Estimates from a network trained on simulations for real and hypothetical materials

Q: What does ML-DFT (r2SCAN) give for tungsten containing dissolved sulfur at 550 kelvin?
A: The free energy of segregation to grain boundaries is -2.9 eV.

Q: What does ML-DFT (r2SCAN) give for palladium containing dissolved cobalt at 500 kelvin?
A: The free energy of segregation to grain boundaries is -0.2 eV.

Task: estimate the ML-DFT (r2SCAN) result for Au in Cu at 850 K.
Answer: free energy of segregation to grain boundaries -0.3 eV

Task: estimate the ML-DFT (r2SCAN) result for palladium containing dissolved titanium at 600 kelvin.
Answer: free energy of segregation to grain boundaries 0.0 eV

Q: What does ML-DFT (r2SCAN) give for aluminum containing dissolved iridium at 750 kelvin?
A: The free energy of segregation to grain boundaries is -0.6 eV.

Task: estimate the ML-DFT (r2SCAN) result for tantalum containing dissolved nitrogen at 750 kelvin.
Answer: free energy of segregation to grain boundaries -1.3 eV

Q: What does ML-DFT (r2SCAN) give for Na in Ag at 750 K?
A: The free energy of segregation to grain boundaries is -0.2 eV.

Q: What does ML-DFT (r2SCAN) give for ruthenium containing dissolved niobium at 550 kelvin?
A: The free energy of segregation to grain boundaries is -0.3 eV.

Q: What does ML-DFT (r2SCAN) give for Zr dissolved in Co (hcp) at 700 K?
A: The free energy of segregation to grain boundaries is -0.9 eV.

Task: estimate the ML-DFT (r2SCAN) result for platinum containing dissolved osmium at 550 kelvin.
Answer: free energy of segregation to grain boundaries 0.0 eV

Task: estimate the ML-DFT (r2SCAN) result for platinum containing dissolved bismuth at 800 kelvin.
Answer: free energy of segregation to grain boundaries -0.7 eV

Task: estimate the ML-DFT (r2SCAN) result for platinum containing dissolved manganese at 850 kelvin.
Answer: free energy of segregation to grain boundaries 0.1 eV

Task: estimate the ML-DFT (r2SCAN) result for iridium containing dissolved selenium at 400 kelvin.
Answer: free energy of segregation to grain boundaries -1.5 eV

Q: What does ML-DFT (r2SCAN) give for Ni in Mo at 500 K?
A: The free energy of segregation to grain boundaries is -1.2 eV.

Q: What does ML-DFT (r2SCAN) give for Hg in Mo at 700 K?
A: The free energy of segregation to grain boundaries is -1.3 eV.

Q: What does ML-DFT (r2SCAN) give for tungsten containing dissolved chlorine at 500 kelvin?
A: The free energy of segregation to grain boundaries is -2.8 eV.

Q: What does ML-DFT (r2SCAN) give for molybdenum containing dissolved chromium at 850 kelvin?
A: The free energy of segregation to grain boundaries is -0.4 eV.

Q: What does ML-DFT (r2SCAN) give for Ba in Co at 400 K?
A: The free energy of segregation to grain boundaries is -2.2 eV.

Task: estimate the ML-DFT (r2SCAN) result for Be in Ti at 400 K.
Answer: free energy of segregation to grain boundaries -0.4 eV

Q: What does ML-DFT (r2SCAN) give for Si in hcp Co at 800 K?
A: The free energy of segregation to grain boundaries is -0.2 eV.

Task: estimate the ML-DFT (r2SCAN) result for O in Mo at 750 K.
Answer: free energy of segregation to grain boundaries -2.7 eV

Task: estimate the ML-DFT (r2SCAN) result for copper containing dissolved rhodium at 500 kelvin.
Answer: free energy of segregation to grain boundaries -0.1 eV

Q: What does ML-DFT (r2SCAN) give for copper containing dissolved arsenic at 900 kelvin?
A: The free energy of segregation to grain boundaries is -0.6 eV.

Q: What does ML-DFT (r2SCAN) give for B dissolved in Co (hcp) at 800 K?
A: The free energy of segregation to grain boundaries is -1.3 eV.